All results below come from a machine-learned surrogate that estimates what the named method would give; none is a calculation or measurement. Some random noise has been added.

For the Cr-H pair (Cr_i–H_S) in 2H-MoS2, we find the ML-predicted HSE Eb (neutral defects, positive if bound) to be 1.3 eV.
In the ML-predicted r²SCAN description of interstitial Zn where Ni₃Ge meets Si (100) (remark: an idealized interface), the segregation energy (dopant energy at the best interface site minus that inside the semiconductor) is about -1.51 eV.
Here the pair stabilization energy (energy saved by combining two neutral defects into a neutral complex) for the Cr_Mo substitutional defect directly beside Mn occupying one Mo site in monolayer MoSe₂ is given by ML-predicted HSE as 0.69 eV.
For the impurity-modified work of separation of Au (111) deposited over 5.0 O atoms per square nanometre on NbC (110) (rock salt type) (remark: not checked against measurements), ML-predicted r²SCAN yields about 0.7 J/m^2.
Result for the Fᵢ–Hfᵢ pair in alpha-Al₂O₃ (R-3c), ML-predicted HSE level, binding energy for neutral defects (energy cost of separating the pair): 7.45 eV.
We report the ML-predicted r²SCAN segregation energy (energy change on moving the dopant from inside the semiconductor to its most stable interface site) for an extra H atom between lattice sites at the junction of Nb₅Si₃ and Ge (111) (remark: an idealized interface) as -1.8 eV.
In the ML-predicted r²SCAN description of W (110) on Hf-terminated HfB₂ (0001) (aluminium diboride type) with Cr at 3.5 atoms per nm² where the two meet (remark: not checked against measurements), the relaxed interfacial work of separation is 3.9 J/m^2.
For the complex formed when interstitial Ta joins the dopant-decorated vacancy N3V in Si (remark: all defects neutral), ML-predicted HSE gives the interstitial trapping energy as 1.6 eV.
The binding energy of the complex (neutral defects, positive if bound) for the F_O–Va_La complex in hexagonal lanthanum oxide (P-3m1), according to ML-predicted HSE, is about 3.47 eV.
ML-predicted HSE pairing energy (neutral pair from neutral constituents, positive if bound) for P on the Si site next to an O vacancy in zircon (ZrSiO4): 1.0 eV.
Next is the Pt_Ge-Mn_i associate in zinc-blende Si0.5Ge0.5 (alloy in an ordered configuration), where ML-predicted HSE puts the pairing energy (positive = bound) for neutral pair from neutral constituents at about 1.7 eV.
The ML-predicted r²SCAN value of the dopant segregation energy (positive if the dopant prefers the semiconductor interior to every interface site) for the ScSi (CrB type)/Si (111) interface with one vanadium atom in an interstitial position (remark: an idealized interface) is -2.35 eV.
Applied to the interface between Cu (111) and Ta-terminated TaN (0001) (tungsten carbide structure) containing Cl at 1/3 monolayer coverage (remark: not checked against measurements), ML-predicted r²SCAN gives the interfacial work of separation (both surfaces relaxed, impurity retained by the one that binds it more strongly) as 0.1 J/m^2.
We report the ML-predicted r2SCAN+rVV10 relaxed separation energy per unit area for Au (111) bonded to VC (001) (rock salt type) with 1.2e15 S atoms per square centimetre in between (remark: this method has passed no lab check, and failed one on pairs that react) as 0.5 J/m^2.
As for an interstitial F atom attached to a complex of one vacancy and three Bi on adjoining lattice sites in elemental silicon (Si) (remark: all defects neutral), the interstitial trapping energy with ML-predicted HSE comes out at 2.8 eV.
